ML estimates for materials that may not exist (not first-principles results)

Formula & Theory & Remark & Density [g/cm³] \\
\hline
a-K$_{0.62}$Si$_{0.32}$B$_{0.06}$O$_{0.59}$N$_{0.3}$ & ML-r²SCAN+rVV10 & a learned potential made the glass & 2.75 \\
amorphous Sn61Mg30Ir9 oxide & ML-r²SCAN+rVV10 & a learned potential made the glass & 6.00 \\
a-Si$_{0.53}$Ca$_{0.26}$Y$_{0.21}$O$_{1.11}$N$_{0.35}$ & ML-r²SCAN+rVV10 & a learned potential made the glass & 3.38 \\
a-Se$_{67}$In$_{19}$Ge$_{14}$ & ML-r²SCAN+rVV10 & a learned potential made the glass & 4.85 \\
amorphous Sb12S48Se40 & ML-r²SCAN+rVV10 & a learned potential made the glass & 3.51 \\
a-ZnO-SiO$_2$-SnO$_2$-In$_2$O$_3$ (24.6 mol% SiO$_2$, 20.3 mol% SnO$_2$ and 7 mol% In$_2$O$_3$, balance ZnO) & ML-r²SCAN+rVV10 & a learned potential made the glass & 5.21 \\
Ni$_{69}$Zr$_{15}$B$_{10}$Si$_6$ metallic glass & ML-r2SCAN & a learned potential made the glass & 8.06 \\
amorphous Cu73Ni17Ta10 & ML-r2SCAN & a learned potential made the glass & 10.20 \\